Estimates from a network trained on simulations for known or invented materials

Calculations on tetragonal Mg4ZnS5 (magnesium zinc sulfide) (I4/m) (at 300 K) with ML-DFT-r2SCAN yield an isotopically pure lattice thermal conductivity of 4.9 W/(m K).